Properties predicted by machine learning for known or invented materials.

We ran ML-r2SCAN on ScW₂In (space group Pmma) and found that its bulk resistivity × electron mean free path is 17 ×10⁻¹⁶ Ω m².

When Y3CuSi2 (space group Pnma) is calculated with ML-r2SCAN, the bulk resistivity × electron mean free path is 42 ×10⁻¹⁶ Ω m².

When Eu₃Mg₃Ga₈ (space group Immm) is calculated with ML-r2SCAN, the bulk resistivity × electron mean free path is 27 ×10⁻¹⁶ Ω m².

When Ba₂Zr₂In₆Pd₄Rh (space group I4̄m2) is calculated with ML-r2SCAN, the bulk resistivity × electron mean free path is 25 ×10⁻¹⁶ Ω m².

When Cu₂Pd₃AgAl₄ (space group Pmmm) is calculated with ML-r2SCAN, the bulk resistivity × electron mean free path is 10 ×10⁻¹⁶ Ω m².

When MnPuO2 (space group R-3m) is calculated with ML-r2SCAN+U, the bulk resistivity × electron mean free path is 131 ×10⁻¹⁶ Ω m².

We ran ML-r2SCAN+rVV10 on Sr₃Mg₃V₂Bi₆Pd (space group P3m1) and found that its bulk resistivity × electron mean free path is 83 ×10⁻¹⁶ Ω m².

When Sc2HfNbC4 (space group P2/m) is calculated with ML-r2SCAN, the bulk resistivity × electron mean free path is 13 ×10⁻¹⁶ Ω m².

We ran ML-r2SCAN on Sr₄AlSiAg₂Rh₁₂ (space group R3̄m) and found that its bulk resistivity × electron mean free path is 18 ×10⁻¹⁶ Ω m².

We ran ML-r2SCAN on Y₂Zn₂InGa₂Pt₃ (space group Cm) and found that its bulk resistivity × electron mean free path is 16 ×10⁻¹⁶ Ω m².

When Ca₂Zn₆Sn₃ (space group P6̄2m) is calculated with ML-r2SCAN, the bulk resistivity × electron mean free path is 33 ×10⁻¹⁶ Ω m².

When LaIrPt₂Si (space group P4mm) is calculated with ML-r2SCAN, the bulk resistivity × electron mean free path is 21 ×10⁻¹⁶ Ω m².

When Ta₄AlBi₂ (space group I4/mcm) is calculated with ML-r2SCAN, the bulk resistivity × electron mean free path is 25 ×10⁻¹⁶ Ω m².

When HfPd₃Pt₄ (space group I4/mmm) is calculated with ML-r2SCAN, the bulk resistivity × electron mean free path is 12 ×10⁻¹⁶ Ω m².

When Ta6Se (space group P-1) is calculated with ML-r2SCAN, the bulk resistivity × electron mean free path is 35 ×10⁻¹⁶ Ω m².

When FeCo2Tc6Ir (space group P-31m) is calculated with ML-r2SCAN, the bulk resistivity × electron mean free path is 10 ×10⁻¹⁶ Ω m².